Compound  Space group  System  Theory  Surface energy σ [J/m^2]
Nd7DySe8  Fm-3m  (100) surface  ML-r²SCAN+rVV10  0.69
(001) SrLaNiRuO₆ surface  Cm  -  ML-r²SCAN  1.37